Machine-learning estimates, not calculations

| compound | space group | system | method | result |
|---|---|---|---|---|
| La2O3 | P-3m1 | Co_i carrying total charge +3, hexagonal | surrogate HSE06 | migration barrier 1.34 eV |
| Al2O3 | C2/m | Mo on interstitial sites with charge 0, θ-phase | ML-predicted r2SCAN | migration enthalpy 0.78 eV |